Br on Se's site in YNb3Se6 (P63/mcm) was studied in ML-DD-RSH-CAM (remark: further charges may be stable), where its donor level (+/0) above E_v equals 0.66 eV.

Within ML-HSE, Zr on Sc's site in YScO3 (P63cm) (remark: further charges may be stable) is found to have a donor level (+/0) above E_v of 4.20 eV.

Within ML-r2SCAN with HSE06 band edges, Sc substituting for Zr in PZT 50/50 (Pb2ZrTiO6) (No. 160) (remark: further charges may be stable) is found to have a donor level (+/0) above E_v of 0.33 eV.

Within ML-r2SCAN with HSE06 band edges, Ni substituting for In in In11O24Sb3 (No. 1) (remark: further charges may be stable) is found to have a donor level (+/0) above E_v of 1.16 eV.

Within ML-HSE, Si substituting for Ga in BiGaO3 (bismuth gallium oxide) (No. 161) (remark: further charges may be stable) is found to have a donor level (+/0) above E_v of 4.00 eV.

Within ML-r2SCAN+rVV10 with HSE06 band edges, Ba substituting for Ag in Ag2MnCr2S6 (silver manganese chromium sulfide) (No. 12) (remark: further charges may be stable) is found to have a donor level (+/0) above E_v of 1.16 eV.

Within ML-HSE, a S-on-In antisite in silver indium sulfide (AgInS2) (No. 122) (remark: further charges may be stable) is found to have a donor level (+/0) above E_v of 0.40 eV.

A Ga-on-Cu antisite in CuGa2In2NiO8 (No. 13) was studied in ML-DD-RSH-CAM (remark: further charges may be stable), where its donor level (+/0) above E_v equals 2.96 eV.

Sb substituting for F in barium fluoride (BaF2) (No. 62) was studied in ML-r2SCAN with HSE06 band edges (remark: further charges may be stable), where its donor level (+/0) above E_v equals 3.76 eV.

Within ML-HSE, W substituting for Sb in Bi3O7Sb (No. 2) (remark: further charges may be stable) is found to have a donor level (+/0) above E_v of 2.55 eV.

Within ML-HSE, a S-on-Cd antisite in HgCdS2 (mercury cadmium sulfide) (No. 31) (remark: further charges may be stable) is found to have a donor level (+/0) above E_v of 0.64 eV.

Within ML-r2SCAN with HSE06 band edges, interstitial O in CaZnO2 (calcium zinc oxide) (No. 156) (remark: further charges may be stable) is found to have a donor level (+/0) above E_v of 0.73 eV.